Estimates for ideal, clean interfaces

| Formula | Theory | Remark | Interfacial work of separation [J/m^2] |
|---|---|---|---|
| TlI(010) on a BiO2(11-1) substrate | surrogate r2SCAN+rVV10 | - | 0.5 |
| Cu3Au(100) on a Bi4Ge3O12(100) substrate | surrogate r2SCAN+rVV10 | this method failed a lab check: work of separation | 1.4 |
| ScSe(100) on a cubic GeTe(100) substrate | surrogate r2SCAN+rVV10 | this method failed a lab check: work of separation | 0.8 |
| W5Si3(110) on a Cr(110) substrate | surrogate r2SCAN+rVV10 | - | 4.5 |
| Fd-3m LaNi2(100) on P4132 Ta3Al2C(100) | surrogate r2SCAN+rVV10 | - | 3.8 |
| PrMg2(110) on a ferroelectric orthorhombic HfO2(110) substrate | surrogate r2SCAN+rVV10 | this method failed a lab check: work of separation | 2 |
| InS(010) on a ZrSe2(0001) substrate | surrogate r2SCAN+rVV10 | - | 0.2 |
| SiS2(100) on a GdScO3(110) substrate | surrogate r2SCAN+rVV10 | - | 0.4 |
| Ti3O(0001) on a CuAu(110) substrate | surrogate r2SCAN+rVV10 | - | 4.5 |
| Pm-3n Nb3Ge(110) on Pnma MoGe2(101) | surrogate r2SCAN+rVV10 | - | 4.1 |
| Sb2Te2Se(0001) on a Sb2Te3(0001) substrate | surrogate r2SCAN+rVV10 | - | 0.3 |
| ScB12(100) on a Ta2C(0001) substrate | surrogate r2SCAN+rVV10 | - | 4.9 |
| AlTaO4(010) on a Li2AgSb(100) substrate | surrogate r2SCAN+rVV10 | - | 1.4 |
| PdCoO2(01-15) on a Cs2TeCl6(100) substrate | surrogate r2SCAN+rVV10 | this method failed a lab check: work of separation | 0.4 |
| HfMo2(100) on a Sr3SnO(100) substrate | surrogate r2SCAN+rVV10 | - | 2.7 |
| LaBr3(10-10) on a RbPrSe2(0001) substrate | surrogate r2SCAN+rVV10 | - | 0.4 |
| Ti3Se4(10-10) on a CrO2(110) substrate | surrogate r2SCAN+rVV10 | - | 2.3 |
| I41/amd YSi2(103) on I4/mcm Ta2B(211) | surrogate r2SCAN+rVV10 | - | 3.5 |
| P3121 IrGe4(0001) on P-3m1 MgO2H2(0001) | surrogate r2SCAN+rVV10 | this method failed a lab check: work of separation | 0.3 |
| P63/mmc Ti2InN(0001) on C2/c CaGa4O7(100) | surrogate r2SCAN+rVV10 | this method failed a lab check: work of separation | 3.7 |
| Sn(100) on top of HfSi(111) | surrogate r2SCAN+rVV10 | this method has passed no lab check, and failed one on pairs that react | 1.6 |
| ErMg(100) on a V2AlC(0001) substrate | surrogate r2SCAN+rVV10 | - | 3.2 |
| ScGe(111) on a ZrC(100) substrate | surrogate r2SCAN+rVV10 | - | 2 |
| K2Te(110) on an InGaP2(112) [zincblende (110)] substrate | surrogate r2SCAN+rVV10 | - | 0.6 |
| Pnma ZrGe(001) on Fm-3m VN(100) | surrogate r2SCAN+rVV10 | - | 1.7 |
| Cu3Au(111) on a LaZn(100) substrate | surrogate r2SCAN+rVV10 | - | 2.5 |
| Pb(111) on top of Ti-terminated PbTiO3(100) | surrogate r2SCAN+rVV10 | this method failed a lab check: a work of adhesion's change between two substrates | 0.5 |
| hexagonal C(0001) on a Pd3S(111) substrate | surrogate r2SCAN+rVV10 | - | 0.7 |
| ZrTe(10-11) on a GeAsSe(001) substrate | surrogate r2SCAN+rVV10 | this method failed a lab check: work of separation | 1.4 |
| Cu2HgSiTe4(103) on a CuAlTe2(103) substrate | surrogate r2SCAN+rVV10 | - | 0.9 |
| Cu3TaS4(110) on a NaInS2(10-14) substrate | surrogate r2SCAN+rVV10 | - | 0.7 |
| Nb(110) on a FeGa3(001) substrate | surrogate r2SCAN+rVV10 | this method failed a lab check: work of separation | 3.5 |